Estimates, from a fitted model

At room temperature, intermetallic WMn6Ni6 has an ML-estimated Debye characteristic temperature of 407 kelvins.
At room temperature, the praseodymium iron cobalt oxide PrFe0.2Co0.8O3 has an ML-estimated forbidden gap of 1.23 electron volts.
At room temperature, the copper iodide CuI2 has an ML-estimated formation enthalpy of -0.32 eV/atom.
At room temperature, Ba2As1.5Sb0.5S5 has an ML-estimated forbidden gap of 1.80 electron volts.